Learned estimates of DFT results for possibly hypothetical materials

With ML-DFT (r2SCAN), we obtain for triclinic O4TiTl4 [P1] (at 300 K) a lattice contribution to thermal conductivity in the isotopically pure limit of 0.65 W/(m K).